Estimates from a network trained on simulations for real and hypothetical materials (not calculations):

ML-r²SCAN with HSE06's shift run on a-Hf0.56Ti0.29Zr0.15O2 (remark: a learned potential made the glass; this method failed a lab check) finished: predicted optical band gap (Tauc) = 4.32 eV
ML-r²SCAN with HSE06's shift run on a-Ga0.4Te0.31S0.29 (remark: a learned potential made the glass; this method failed a lab check) finished: predicted optical band gap (Tauc) = 1.24 eV
ML-r²SCAN with HSE06's shift run on a-Sn0.7Ge0.13In0.1Zn0.07O1.88 (remark: a learned potential made the glass; this method failed a lab check) finished: predicted optical band gap (Tauc) = 2.30 eV
ML-r²SCAN with HSE06's shift run on a-Y0.89Sr0.07Hf0.04O1.48 (remark: a learned potential made the glass; this method failed a lab check) finished: predicted optical band gap (Tauc) = 5.14 eV
ML-r²SCAN with HSE06's shift run on a-Sn0.11Ge0.68Sb0.03Te0.18 (remark: a learned potential made the glass; this method failed a lab check) finished: predicted optical band gap (Tauc) = 0.27 eV
ML-r²SCAN with HSE06's shift run on amorphous boron silicon zirconium oxynitride (Si/(B+Si+Zr) = 0.29, Zr/(B+Si+Zr) = 0.26, N/(N+O) = 0.2) (remark: a learned potential made the glass; this method failed a lab check) finished: predicted optical band gap (Tauc) = 4.46 eV
ML-r²SCAN with HSE06's shift run on a-Hf0.59W0.41O2.41 (remark: a learned potential made the glass; this method failed a lab check) finished: predicted optical band gap (Tauc) = 4.16 eV
ML-r²SCAN with HSE06's shift run on a-Ge0.46Te0.28Se0.26 (remark: a learned potential made the glass; this method failed a lab check) finished: predicted optical band gap (Tauc) = 0.57 eV